ML estimates for known or invented materials (not simulated directly).

Within ML-HSE06+SOC, the In0.125Al0.875As0.5Sb0.5/Al0.8125Ga0.1875Sb interface on InAs(110) (remark: this method failed a lab check) is found to have a valence band lineup (In0.125Al0.875As0.5Sb0.5 measured from Al0.8125Ga0.1875Sb) of -0.31 eV.

tetragonal Mg4SeTe3 (P-4m2, no. 115) was studied in ML-HSE06 with spin-orbit coupling where it matters, over all directions, where its effective mass of electrons equals 0.239 m₀.

Within ML-r2SCAN+rVV10, orthorhombic BiMo2O7(010) (Cmcm, no. 63) is found to have an E_surf of 0.47 J m-2.

Gd3RuO6 (P21/c) was studied in ML-r2SCAN, where its estimated E_g equals 0.54 eV.

Within ML-r2SCAN+rVV10, amorphous Mg65La24Fe11 oxynitride with 45% N (remark: a learned potential made the glass) is found to have a gravimetric density of 4.32 g/cc.

LaYCrO6 (P-1) was studied in ML-HSE06, where its high-frequency dielectric constant equals 3.93.

a-Ag0.34Si0.16Sb0.22Te0.28 was studied in ML-r2SCAN with HSE06's shift (remark: a learned potential made the glass; this method failed a lab check), where its estimated Tauc optical gap equals 0.47 eV.

a-Ga0.12As0.32Se0.56 was studied in ML-HSE06 (remark: a learned potential made the glass), where its estimated band gap excluding tail states equals 2.09 eV.

Within ML-r2SCAN+rVV10, bilayer LiSnPO3F(OH) (remark: this method failed a lab check) is found to have a work of separation of 0.539 J m-2.

Within ML-HSE06, PrMg3P3 (P63/mmc) is found to have a high-frequency dielectric constant of 8.2.

Ge migration by the interstitial mechanism in Ge (Fm-3m) (path: the easiest) was studied in ML-HSE06 on a learned potential's paths, where its activation energy for migration equals 0.13 eV.

Within ML-HSE06, Zr4GeTe7Mo4Se32 (P31m) is found to have an estimated E_g of 0.85 eV.